{"formula": "Ca₂Zn₁₁Ag₂Pt₂", "sg": "Pmm2", "xc": "ML-r2SCAN", "bulk modulus B [GPa]": 89}
{"formula": "La₃SnO", "sg": "C2/m", "xc": "ML-r2SCAN+rVV10", "bulk modulus B [GPa]": 55}
{"formula": "Rh₃PtGa₂", "sg": "Pmc2₁", "xc": "ML-r2SCAN", "bulk modulus B [GPa]": 222}
{"formula": "YTi6Nb5Ge4B4", "sg": "P3m1", "xc": "ML-r2SCAN", "bulk modulus B [GPa]": 160}
{"formula": "Sr₂RhPd", "sg": "R3m", "xc": "ML-r2SCAN+rVV10", "bulk modulus B [GPa]": 30.7}
{"formula": "Y₈As₃Pd₆S₆", "sg": "R-3m", "xc": "ML-r2SCAN", "bulk modulus B [GPa]": 97}
{"formula": "Rh₃Ge₂", "sg": "P-4m2", "xc": "ML-r2SCAN", "bulk modulus B [GPa]": 198}
{"formula": "La₂AsN", "sg": "R3m", "xc": "ML-r2SCAN", "bulk modulus B [GPa]": 74}